Surrogate-model predictions

Compound  Functional  Remark  W_sep [J m⁻²]
Nb6C5(11-1) [C2/m]/Na3Sb(0001) [P6_3/mmc] junction  ML-r2SCAN+rVV10  this method failed a lab check: work of separation  1.24
Pb(111) [Fm-3m]/Mg2Sn(110) [Fm-3m] junction  ML-r2SCAN+rVV10  this method failed a lab check: work of separation  0.96
Pt(111) on NiSi2(110) (fluorite type)  ML-r2SCAN+rVV10  this method has passed no lab check, and failed one on pairs that react  4.19
Y2C3(110) [I-43d]/PbS(110) [Fm-3m] junction  ML-r2SCAN+rVV10  this method failed a lab check: work of separation  1.89
Pnma Ir2Si(100) on I41/amd In2S3(001)  ML-r2SCAN+rVV10  this method failed a lab check: work of separation  1.9
Sr3Ti2O7(001) [I4/mmm]/AgCl(100) [Fm-3m] junction  ML-r2SCAN+rVV10  -  1.05
Pt2Si(101) [I4/mmm]/Rh(111) [Fm-3m] junction  ML-r2SCAN+rVV10  -  3.44
Co(10-10) [P6_3/mmc]/KCl(110) [Fm-3m] junction  ML-r2SCAN+rVV10  this method failed a lab check: work of separation  0.58
TiGe2(010) [Fddd]/Li2Se(111) [Fm-3m] junction  ML-r2SCAN+rVV10  this method failed a lab check: work of separation  0.41
Sr2NI(10-14) [R-3m]/RuAl2(001) [Fddd] junction  ML-r2SCAN+rVV10  -  1
InBi(001) [P4/nmm]/Nb2AlC(0001) [P6_3/mmc] junction  ML-r2SCAN+rVV10  -  2.43
ScRh3(110) [Pm-3m]/Y2Si2O7(110) [C2/m] junction  ML-r2SCAN+rVV10  this method failed a lab check: work of separation  1.31
Ag(111) on SrVO3(110) (cubic perovskite structure)  ML-r2SCAN+rVV10  this method has passed no lab check, and failed one on pairs that react  0.78
Pm-3m LaPb3(100) on Pm-3n Mo3Si(100)  ML-r2SCAN+rVV10  -  2.78
Fm-3m InTe(100) on Pm-3n Nb3Sn(110)  ML-r2SCAN+rVV10  -  2.65
YAlO3(001) [Pnma]/KLaO2(10-14) [R-3m] junction  ML-r2SCAN+rVV10  -  0.94
Er(10-10) [P6_3/mmc]/ZrTe3(001) [P2_1/m] junction  ML-r2SCAN+rVV10  -  2.16
Ce(111) on SrVO3(110) (cubic perovskite type)  ML-r2SCAN+rVV10  this method has passed no lab check, and failed one on pairs that react  2.66
P-3m1 SrMg2N2(0001) on P21/m V2O5(001)  ML-r2SCAN+rVV10  -  1.33
Ta2N(11-2-1) [P-31m]/CuGaTe2(110) [I-42d] junction  ML-r2SCAN+rVV10  this method failed a lab check: work of separation  1.99
TaN(10-11) [P-62m]/Ca2SiO4(010) [Pnma] junction  ML-r2SCAN+rVV10  this method failed a lab check: work of separation  1.78
Ni3Si(111) [Pm-3m]/Cu(110) [Fm-3m] junction  ML-r2SCAN+rVV10  -  3.31
Mg2V2O7(001) [P-1]/Na2S(111) [Fm-3m] junction  ML-r2SCAN+rVV10  -  0.5
Li2Te(111) [Fm-3m]/Mg3Sb2(10-11) [P-3m1] junction  ML-r2SCAN+rVV10  -  0.62